# Approximate values from a learned model for real and hypothetical materials (not first-principles results)

Formula  Space group  System  Functional  Heat of solution with respect to the pure elemental solute [eV]
Zr  P6_3/mmc, #194  dilute Sn solute  ML-DFT (r2SCAN)  -1.29
face-centered cubic Au  -  dilute Ru solute  ML-DFT (r2SCAN)  1.41